Compound, Symmetry, Case, Method, Remark, Result
BaTeAu, C2/m, -, ML-r2SCAN+rVV10, without LO-TO splitting, highest zone-center phonon 134 cm-1
calcium copper germanide (Ca2CuGe2), C2/m, (021) facet, ML-r2SCAN, -, work function 2.82 eV
monolayer HfS2 on Al(110), -, -, ML-r2SCAN+rVV10, -, unrelaxed work of separation 0.73 J/m²
magnesium hydride (101) [P4_2/mnm]/rhodium(III) sulfide (100) [Pbcn] heterointerface, -, -, ML-r2SCAN+rVV10 with HSE06 band edges, -, valence offset (film less substrate) -2.02 eV
K2C4O2S2·2H2O, P2_1/c, -, ML-r2SCAN+rVV10, -, hole mass 2.26 m_e
Sr2NiAuSn4, Pmm2, -, ML-r2SCAN, -, estimated band gap 0.00 eV
Ga0.4375Al0.5625As–AlP0.5As0.5 heterointerface on a (001) GaAs substrate, -, -, ML-HSE06+SOC, this method failed a lab check, hole barrier from the first layer into the second 0.44 eV
Cd2NbSbO7, P4_122, -, ML-r2SCAN and HSE06, -, static dielectric constant 29.3